| crystal | theory | γ_int [J m-2] |
|---|---|---|
| MoN on top of c-BN(001) | ML-r2SCAN | -0.9 |
| ScAl3 on top of ZnSe(001) | ML-r2SCAN | 0.0 |
| PdSi on top of H-terminated diamond(111) | ML-r2SCAN | 0.2 |
| HfGa3 on InGaAs2(110) | ML-r2SCAN | 0.9 |
| ScSe on top of Ga2AsP(001) | ML-r2SCAN | 0.1 |
| Y on top of ZnO(0001) | ML-r2SCAN | -7.1 |
| LaPd3 on top of GaAs(110) | ML-r2SCAN | 0.1 |
| RhGa on top of β-Ga2O3(100) | ML-r2SCAN | 1.5 |